Surrogate-model predictions

{"compound": "Y-terminated YB2(11−21) covered by Zn(0001)", "method": "ML-estimated r²SCAN+rVV10", "remark": "this method has passed no lab check, and failed one on pairs that react", "work of separation [J/m²]": 1.78}
{"compound": "NiAs(10-10) [P6_3/mmc]/ZrO2(110) [Fm-3m]", "method": "ML-estimated r²SCAN+rVV10", "remark": "this method failed a lab check: work of separation", "work of separation [J/m²]": 1.02}